* graphite/SnSe monolayer: ML-r2SCAN+rVV10 with HSE06 band edges (remark: this method failed a lab check) electron Schottky barrier 1.3 eV
* IrTe2/WSSe monolayer (S side down): ML-r2SCAN+rVV10 with HSE06 band edges (remark: this method failed a lab check) electron Schottky barrier 0.8 eV